These calculated values have been blurred a little, so none is exact

F on O's site next to a vacancy of Zr in zircon (ZrSiO4) was studied in approximate HSE06 (remark: the host may rearrange around F_O–v_Zr(+2); a lower state of F_O–v_Zr(+2) may be missing; the host may rearrange around F_O–v_Zr(+1)), where its +2/+1 thermodynamic level (from VBM) equals 0.79 eV.

Within approximate r2SCAN, Cr(Ta) diffusing via V(Ta) in Ta (bcc) is found to have a migration enthalpy (in all three dimensions) of 1.02 eV.

Within approximate HSE06, the nearest-neighbour configuration of W at a site normally held by In and C at a site normally held by O in bixbyite In2O3 (remark: C_O–W_In(+5) has rearranged away from the named sites; the host may rearrange around C_O–W_In(+5); C_O–W_In(+5) may not be converged; a level of C_O–W_In may be missing) is found to have a binding energy for C_O(+2) + W_In(+3) → C_O–W_In(+5) of -1.96 eV.

A complex of the Cl_O substitutional defect and substitutional Sn on the Zn site at nearest-neighbour separation in wurtzite ZnO (space group P63mc) was studied in approximate HSE06, where its complex binding energy, Cl_O(+1) + Sn_Zn(+1) + e⁻ → Cl_O–Sn_Zn(+1) equals -0.6 eV.

A B_Ga substitution next to a C_N substitution in wurtzite GaN (space group P63mc) was studied in approximate HSE06 (remark: B_Ga–C_N(+4) has rearranged away from the named sites; the host may rearrange around C_N(+3)), where its pair binding energy at total charge +4 equals 2.2 eV.

Within approximate r2SCAN, the +1 state of As in interstitial configuration in C (diamond-cubic, unpaired electrons: 2) (remark: If the spin changes on the way, to 0 unpaired electrons, the barrier in r2SCAN could be as low as 7.98 eV; If the spin changes on the way, to 0 unpaired electrons, the barrier in HSE06 could be as low as 7.86 eV) is found to have a migration enthalpy (in all three dimensions) of 8.5 eV.

Within approximate HSE06, an extra H atom between lattice sites immediately neighbouring Sn occupying one Ga site in InGaZnO4 (space group P2/m) (an ordered alloy) is found to have a binding energy (positive if they attract) (Fermi level at the conduction band's bottom) of -0.3 eV.

Within approximate HSE06, the Y_Zr substitutional defect adjacent to Ti substituting for Hf in HfZrO4 (space group Pc) (an ordered alloy) (remark: the host may rearrange around Ti_Hf–Y_Zr(+1)) is found to have a pair binding energy at total charge +1 of 0.13 eV.

Within approximate HSE06, a vacancy of Si next to a vacancy of Si in diamond cubic Si is found to have a +1/0 level relative to the VBM of -0.44 eV.

Within approximate HSE06, Li migration by the interstitial mechanism in MgO (space group Fm-3m) (rock-salt, charge +1) is found to have a migration barrier (in all three dimensions) of 1.37 eV.

Cl substituting for S paired with an O atom occupying a S site in 2H-MoS2 (space group P63/mmc) was studied in approximate HSE06, where its binding energy when E_F lies at the valence band's top equals 0.05 eV.

Within approximate r2SCAN, Mn migration by the interstitial mechanism in ZrO2 (space group P21/c) (monoclinic, charge +3, unpaired electrons: 4) is found to have a migration barrier (along [1 0 1]) of 2.62 eV.

Interstitially diffusing Li in the +1 charge state in YF3 (orthorhombic) was studied in approximate HSE06, where its hopping barrier for long-range diffusion (along [0 1 0]) equals 1.28 eV.

Within approximate HSE06, Ga on the Si site next to an O_C substitution in 4H-SiC (space group P63mc) is found to have an energy lowering upon pairing, Ga_Si(-1) + O_C(+2) → Ga_Si–O_C(+1) of 1.8 eV.

Within approximate HSE06, a H_i interstitial beside a vacant Ga site in zinc-blende GaSb (space group F-43m) is found to have a location of ε(-1/-2) above the valence band edge of 0.16 eV.

Within approximate HSE06, nitrogen in place of one arsenic atom beside indium at a gallium site in zinc-blende GaAs (space group F-43m) is found to have a binding energy (positive if they attract) (between neutral defects) of 0.94 eV.